{"formula": "Nb4AsSe", "sg": "Pmma", "xc": "ML-HSE06", "predicted E_gap [eV]": 0.00}
{"formula": "amorphous Ge23As19Sb11Te47", "xc": "ML-r²SCAN with HSE06's shift", "remark": "a learned potential made the glass; this method failed a lab check", "predicted optical band gap (Tauc) [eV]": 0.58}
{"formula": "monoclinic Ta-Ir-Al compound Ta2IrAl3", "sg": "C2/m, No. 12", "case": "(Al_Ir + Ir_Al) defect complex, charge: 0", "xc": "ML-r2SCAN", "antisite pair formation energy (nearby sites) [eV]": 1.21}
{"formula": "tetragonal InGaN2 (indium gallium nitride)", "sg": "I-42d, No. 122", "case": "In-site Ce (Ce(In))", "xc": "ML-r²SCAN with HSE06 band edges", "remark": "further charges may be stable", "(0/+1) CTL above the VBM [eV]": 1.31}